Machine-learning estimates, not calculations

Crystal, Functional, Remark, Work of separation per unit area [J/m^2]
C(110) (Fd-3m)/CuI(11-20) (P63mc) interface, ML-predicted r2SCAN+rVV10, -, 1.2
ZrNi3(10-10) (P63/mmc)/AuZn(110) (Pm-3m) interface, ML-predicted r2SCAN+rVV10, -, 3.4
Ti5Al2C3(0001) (R-3m)/TiIr3(111) (Pm-3m) interface, ML-predicted r2SCAN+rVV10, -, 5.5
Hf3Ge(100) (P42/n)/NaLuS2(10-14) (R-3m) interface, ML-predicted r2SCAN+rVV10, this method failed a lab check: work of separation, 1.5
Ni3C(01-12) (R-3c)/TbN(100) (Fm-3m) interface, ML-predicted r2SCAN+rVV10, this method failed a lab check: work of separation, 2.7
Pm-3m TiTc(100) on Fm-3m Cu(100), ML-predicted r2SCAN+rVV10, -, 3.5
ScSe(100) (Fm-3m)/B6O(0001) (R-3m) interface, ML-predicted r2SCAN+rVV10, this method failed a lab check: work of separation, 2.2
Zr(10-11) (P63/mmc)/CuSbS2(001) (Pnma) interface, ML-predicted r2SCAN+rVV10, this method failed a lab check: work of separation, 3.9
LaPd3(110) (Pm-3m)/Sc2S3(001) (Fddd) interface, ML-predicted r2SCAN+rVV10, this method failed a lab check: work of separation, 1.7
I4/mmm NbGa3(112) on P21/c LaTaO4(100), ML-predicted r2SCAN+rVV10, this method failed a lab check: work of separation, 0.9
I-43d Y2C3(100) on Pm-3m Ti3AlC(100), ML-predicted r2SCAN+rVV10, -, 3
TaB(001) (Cmcm)/Y2GeO5(20-1) (C2/c) interface, ML-predicted r2SCAN+rVV10, this method failed a lab check: work of separation, 2